Estimates, from a fitted model

For each compound: ML-estimated T_m [kelvins]; ML-estimated shear modulus G [GPa]
YbCd2, 1012 23
RbMgI3, 740 7.2
NaSmO2, 2156 53
LiHoTa3Ag9Te14, 1012 10
Eu1.41Cu0.59, 782 10
EuIn3, 1167 25
O13Gd, 468 11
Na2PdSb2, 873 13
IrFe4, 1684 79
Cs2ZnI4, 736 4.7
CsSb2Cl11, 449 4.9
TeS4, 495 9
MgAlAgS3, 1344 20
CrPtFe2, 1768 100
NGe3, 972 47
Ti4MnSb2, 1745 52
ErAl10V4Au4, 1531 71
In2SbBr3Cl6, 479 6.8
CrAg(SbS3)2, 957 19
Sn2SBr2, 685 11
CuBi(TaSe3)2, 1294 22
LaTi, 1284 18
Cd2Si, 854 33
Mn2ZrFe8Ge6, 1474 73